Approximate values: calculated results with some random noise added.

For a vacancy–scandium defect pair (v_{N}–Sc_{Ga}) in wurtzite GaN, the transition level above valence band (0/-1) at the approximate r²SCAN level of theory is 2.37 eV.
The approximate PBE0 data give the binding energy (positive if they attract) (Ca_Y(-1) + Zr_Y(+1) → Ca_Y–Zr_Y(0)) for a zirconium–calcium defect pair (Zr_{Y}–Ca_{Y}) in cubic Y2O3 (Ia-3, #206) as about 0.5 eV.
The short answer is that the approximate HSE transition level below conduction band (+4/+2) for a magnesium–carbon defect pair (Mg_{Hf}–C_{O}) in HfZrO4 (Pc, #7, modeled as an ordered alloy) (remark: the host may rearrange around C_O–Mg_Hf(+4); C_O–Mg_Hf(+4) may not be converged) is 2.9 eV.
The approximate r²SCAN value of the vacancy formation energy for the tin–vacancy pair moving on the tantalum sublattice in bcc Ta is 3.06 eV.
The predicted hole barrier for Ni2B on AlGaN2(000-1) (remark: this method failed its lab check), using approximate r2SCAN with HSE06 band edges, is 2.00 eV.
Density functional theory with approximate r²SCAN puts the segregation energy (from the interior of GaAs) for Al- or Ga-site Ge at the AlAs-on-GaAs(001) interface (sheet concentration of 1.56×10¹⁴ atoms/cm²) at -0.01 eV.
Entry for a Σ27(115) grain boundary in Ir, second form, with H for its tight atom: approximate HSE06 (Ansatz, on a learned potential's structure, mesh ang: 32) segregation energy per defect = -0.9 eV.
